Na2TcN [Immm], neutral vacant nitrogen site, N-rich by ML-r2SCAN meta-GGA -> formation energy 3.14 eV
Ca2Y2SrLa3Si4 [P-3m1], neutral vacant strontium site, Sr-rich by ML-r2SCAN meta-GGA -> formation energy 1.11 eV